Compound	Functional	Remark	Estimated band gap energy by the Tauc method [eV]
amorphous In13Si73Se14	ML-r2SCAN with HSE06's shift	a learned potential made the glass; this method failed a lab check	1.04
amorphous As11Te38Se51	ML-r2SCAN with HSE06's shift	a learned potential made the glass; this method failed a lab check	0.87
amorphous As23Sb6Te71	ML-r2SCAN with HSE06's shift	a learned potential made the glass; this method failed a lab check	0.60
amorphous Y0.77Ca0.23O0.554N0.554	ML-r2SCAN with HSE06's shift	a learned potential made the glass; this method failed a lab check	2.79
amorphous 59.8Ta2O5·19.7SnO2·16.4SrO·4.1Lu2O3	ML-r2SCAN with HSE06's shift	a learned potential made the glass; this method failed a lab check	4.64
amorphous 36.1Ta2O5·63.9GeO2	ML-r2SCAN with HSE06's shift	a learned potential made the glass; this method failed a lab check	4.98
amorphous 56.8WO3·37.9SiO2·5.3Al2O3	ML-r2SCAN with HSE06's shift	a learned potential made the glass; this method failed a lab check	4.29
amorphous Ag32As44Sb20S4	ML-r2SCAN with HSE06's shift	a learned potential made the glass; this method failed a lab check	0.41
amorphous 88Sc2O3·12Na2O	ML-r2SCAN with HSE06's shift	a learned potential made the glass; this method failed a lab check	5.37
amorphous Al0.71P0.15Zr0.14O1.451N0.179	ML-r2SCAN with HSE06's shift	a learned potential made the glass; this method failed a lab check	4.94
amorphous 67SiO2·28.3TeO2·4.7Ta2O5	ML-r2SCAN with HSE06's shift	a learned potential made the glass; this method failed a lab check	4.22
amorphous Ge54Pb26La14Nb6 oxide	ML-r2SCAN with HSE06's shift	a learned potential made the glass; this method failed a lab check	4.14
amorphous Sb41Sn35Se24	ML-r2SCAN with HSE06's shift	a learned potential made the glass; this method failed a lab check	0.27
amorphous Hf6Te26S68	ML-r2SCAN with HSE06's shift	a learned potential made the glass; this method failed a lab check	1.08
amorphous 77HfO2·12WO3·11PbO	ML-r2SCAN with HSE06's shift	a learned potential made the glass; this method failed a lab check	4.05
amorphous 48.1Sc2O3·51.9TiO2	ML-r2SCAN with HSE06's shift	a learned potential made the glass; this method failed a lab check	4.42